Estimates from a network trained on simulations for known or invented materials (not calculations):

ML-r²SCAN+rVV10 gives Cu₃Au(111) bonded to TaB(111) (remark: this method failed a lab check) an interfacial cleavage energy of 3.5 J/m^2.